To the reader: each result here is what a machine-learned model estimates the named functional would give, not a calculation or measurement. Some random noise has been added.

The short answer is that the estimated HSE06 binding energy for substitutional Be with Hf substituting for Si as its nearest neighbour in silicon (remark: all defects neutral) is about 1.0 eV.
We report the estimated r2SCAN segregation energy for Mg on a host lattice site at the Si(111) face beneath a layer of Ni5Ga3 (remark: an idealized interface) as -3.2 eV.
Turning to a layer of Sn(100) on a substrate of B-ended aluminium diboride-type HfB2(0001) with 6.9e14 N atoms per square centimetre sandwiched between them (remark: this method has passed no lab check, and failed one on pairs that react), the estimated r2SCAN+rVV10 impurity-modified work of separation amounts to 1.9 J/m2.
Checked the estimated HSE06 capture energy (drop in energy on adding one neutral interstitial to the neutral cluster) for the Ag interstitial attached to a vacancy decorated with three Zn on adjacent substitutional sites in Ge (Fd-3m) and got 2.74 eV.
Turning to a substitutional S atom at the interface that Si(111) forms with NbAu2 (remark: an idealized interface), the estimated r2SCAN solute segregation energy (energy with the dopant at its preferred interface site less that with it in the semiconductor) amounts to -1.47 eV.
The estimated HSE06 value of the neutral-interstitial binding energy for one Ru atom in an interstitial position held at a vacancy whose nearest neighbours include two P in germanium is 4.07 eV.
Here the relaxed work of separation for an interface holding N impurities at 9.1e14 cm⁻² between NiAl(110) and Y-ended YB2(11-21) (aluminium diboride structure) (remark: this method has passed no lab check, and failed one on pairs that react) is given by estimated r2SCAN+rVV10 as 1.12 J/m².
Turning to the 1NN complex of B occupying one Zn site with the Ta interstitial in ZnO (P63mc), the estimated HSE06 neutral-pair binding energy (positive when the pair is more stable than its separate neutral parts) amounts to about 0.67 eV.
